Surrogate-model predictions

* α-quartz SiO2, interstitial Cu and a single As atom replacing O on neighbouring sites: ML-estimated HSE06 (remark: shallow levels aren't counted) +2/+1 charge-state transition energy above the VBM 1.3 eV
* Ge-I, nearest-neighbor pair of a K interstitial and Ag on the Ge site: estimated HSE06 binding energy of the 0 complex 0.63 eV
* Y3Al5O12 in Ia-3d, arsenic migration by the interstitial mechanism, garnet, charge +1: surrogate r2SCAN migration energy 0.8 eV
* zinc-blende SiGe, P at a site normally held by Si and Cu on the Ge sublattice on neighbouring sites, an ordered alloy: ML-HSE06 energy released by the reaction Cu_Ge(-3) + P_Si(+1) → Cu_Ge–P_Si(-2) 1.36 eV
* 4H-SiC, Sb substituting for Si next to a single Zr atom replacing Si: surrogate HSE06 reaction energy gain for Sb_Si(+1) + Zr_Si(0) → Sb_Si–Zr_Si(+1) -0.05 eV
* rutile GeO2, complex of a P_O substitution and a nitrogen atom at an interstitial site: ML-HSE06 (remark: shallow levels aren't counted) ε(+1/0) − E_V 2 eV
* diamond cubic Si in Fd-3m, extra Li atom between lattice sites immediately neighbouring a single Si interstitial: estimated HSE06 complex binding energy, Li_i(+1) + Si_i(+2) → Li_i–Si_i(+3) -0.4 eV
* C in Fd-3m, Ga substituting for C with a vacancy left by a missing C atom as its nearest neighbour: ML-HSE06 binding energy of the neutral pair 7.66 eV